Calculated results with some random noise added

A C–S defect pair (C_O–S_O) in baddeleyite-type hafnia was studied in approximate HSE06 hybrid DFT (remark: a level of C_O–S_O may be missing), where its binding energy (positive if they attract) (C_O(-2) + S_O(0) → C_O–S_O(-2)) equals 0.63 eV.
A C–La defect pair (C_O–La_Al) in corundum (aluminum oxide) was studied in approximate HSE06 hybrid DFT (remark: C_O–La_Al(+4) may not be converged; the host may rearrange around C_O–La_Al(+4); C_O(+4) may not be converged), where its binding energy (positive if they attract) (C_O(+4) + La_Al(0) → C_O–La_Al(+4)) equals 2.13 eV.
Within approximate HSE06 hybrid DFT, Mg on Al's site next to S on N's site in wurtzite AlN (P63mc) is found to have a binding energy (positive if they attract) (Mg_Al(-1) + S_N(+1) → Mg_Al–S_N(0)) of 0.86 eV.
Within approximate HSE06 hybrid DFT, C on N's site next to O on N's site in wurtzite GaN (P63mc) is found to have a binding energy (positive if they attract) (C_N(-1) + O_N(+1) → C_N–O_N(0)) of 0.55 eV.
Within approximate HSE06 hybrid DFT, N on C's site next to P on C's site in 4H-SiC (P63mc) is found to have a binding energy (positive if they attract) (N_C(+1) + P_C(+1) → N_C–P_C(+2)) of -0.23 eV.
Within approximate HSE06 hybrid DFT, a vacancy of Zn next to interstitial H in InGaZnO4 (P2/m) (an ordered alloy) (remark: the host may rearrange around v_Zn–H_i(+1); the host may rearrange around v_Zn(0)) is found to have a binding energy (positive if they attract) (v_Zn(0) + H_i(+1) → v_Zn–H_i(+1)) of 2.03 eV.